ML estimates for real and hypothetical materials:

[ML-HSEsol] NiBeO2 in No. 33 (remark: without LO-TO splitting): maximum zone-center phonon frequency (no LO-TO splitting) = 844 cm^-1
[ML-r²SCANh] Y3In2Al3O12 in No. 230 (remark: without LO-TO splitting): maximum zone-center phonon frequency (no LO-TO splitting) = 835 cm^-1
[ML-r²SCAN+U+rVV10] RbKFeBr4 in Cm (remark: without LO-TO splitting): maximum zone-center phonon frequency (no LO-TO splitting) = 224 cm^-1
[ML-r²SCAN+rVV10] Ba5Sn3 in No. 157 (remark: without LO-TO splitting): maximum zone-center phonon frequency (no LO-TO splitting) = 131 cm^-1
[ML-r²SCAN+U] Cs3Rb3AlGaF14 in No. 3 (remark: without LO-TO splitting): maximum zone-center phonon frequency (no LO-TO splitting) = 657 cm^-1
[ML-r²SCAN+rVV10] Na2Cu2ThS4 in No. 12 (remark: without LO-TO splitting): maximum zone-center phonon frequency (no LO-TO splitting) = 320 cm^-1
[ML-r2SCAN] lanthanum disilicate in No. 2 (remark: without LO-TO splitting): maximum zone-center phonon frequency (no LO-TO splitting) = 1029 cm^-1
[ML-r2SCAN] NaY3F10 in Fm-3m (remark: without LO-TO splitting): maximum zone-center phonon frequency (no LO-TO splitting) = 509 cm^-1
[ML-r2SCAN] Y2TaPO8 in No. 9 (remark: without LO-TO splitting): maximum zone-center phonon frequency (no LO-TO splitting) = 1021 cm^-1
[ML-r2SCAN] Cd2Ge2Cl2O5 in No. 199 (remark: without LO-TO splitting): maximum zone-center phonon frequency (no LO-TO splitting) = 841 cm^-1
[ML-r²SCAN+rVV10] Bi3GaS6 in No. 36 (remark: without LO-TO splitting): maximum zone-center phonon frequency (no LO-TO splitting) = 358 cm^-1
[ML-r2SCAN] zircon-type erbium orthovanadate (remark: without LO-TO splitting): maximum zone-center phonon frequency (no LO-TO splitting) = 921 cm^-1
[ML-r2SCAN] AsP2S2N in P63 (remark: without LO-TO splitting): maximum zone-center phonon frequency (no LO-TO splitting) = 981 cm^-1
[ML-r2SCAN] BaHg2O2Cl2 in No. 127 (remark: without LO-TO splitting): maximum zone-center phonon frequency (no LO-TO splitting) = 558 cm^-1
[ML-r2SCAN] Co3Ge in P-1 (remark: without LO-TO splitting): maximum zone-center phonon frequency (no LO-TO splitting) = 287 cm^-1
[ML-r²SCAN+rVV10] BeCd3Ga2HgTe8 in P-1 (remark: without LO-TO splitting): maximum zone-center phonon frequency (no LO-TO splitting) = 410 cm^-1
[ML-r²SCAN+U] LiCu2GaSi2O8 in No. 44 (remark: without LO-TO splitting): maximum zone-center phonon frequency (no LO-TO splitting) = 1032 cm^-1
[ML-r2SCAN] Sc4SnSe4Te4 in No. 187 (remark: without LO-TO splitting): maximum zone-center phonon frequency (no LO-TO splitting) = 273 cm^-1
[ML-r2SCAN] SrAg2RhF8 in No. 10 (remark: without LO-TO splitting): maximum zone-center phonon frequency (no LO-TO splitting) = 515 cm^-1
[ML-r²SCANh] TiSnO3 in R-3 (remark: without LO-TO splitting): maximum zone-center phonon frequency (no LO-TO splitting) = 697 cm^-1
[ML-r2SCAN] Mn4P6OI12 in No. 217 (remark: without LO-TO splitting): maximum zone-center phonon frequency (no LO-TO splitting) = 678 cm^-1
[ML-r²SCAN+U] orthorhombic perovskite sodium manganese trifluoride (remark: without LO-TO splitting): maximum zone-center phonon frequency (no LO-TO splitting) = 470 cm^-1
[ML-r²SCAN+rVV10] In5As4P in P21 (remark: without LO-TO splitting): maximum zone-center phonon frequency (no LO-TO splitting) = 302 cm^-1
[ML-r2SCAN] In2GaSn in No. 225 (remark: without LO-TO splitting): maximum zone-center phonon frequency (no LO-TO splitting) = 142 cm^-1
[ML-r²SCAN+rVV10] KAl3SnP4 in No. 160 (remark: without LO-TO splitting): maximum zone-center phonon frequency (no LO-TO splitting) = 451 cm^-1
[ML-r²SCAN+rVV10] MgGe4Te5 in No. 79 (remark: without LO-TO splitting): maximum zone-center phonon frequency (no LO-TO splitting) = 199 cm^-1
[ML-r2SCAN] Y4AgGa12 in No. 229 (remark: without LO-TO splitting): maximum zone-center phonon frequency (no LO-TO splitting) = 212 cm^-1
[ML-r2SCAN] CaBi2MnO6 in No. 146 (remark: without LO-TO splitting): maximum zone-center phonon frequency (no LO-TO splitting) = 647 cm^-1
[ML-r2SCAN] Sc4GaC2 in P4122 (remark: without LO-TO splitting): maximum zone-center phonon frequency (no LO-TO splitting) = 556 cm^-1
[ML-r2SCAN] AgCrTiS4 in Cm (remark: without LO-TO splitting): maximum zone-center phonon frequency (no LO-TO splitting) = 374 cm^-1
[ML-r2SCAN] Li2TiSO6 in P21/c (remark: without LO-TO splitting): maximum zone-center phonon frequency (no LO-TO splitting) = 1022 cm^-1
[ML-r2SCAN] K3TeO4(OH)2·2H2O in No. 14 (remark: without LO-TO splitting): maximum zone-center phonon frequency (no LO-TO splitting) = 3775 cm^-1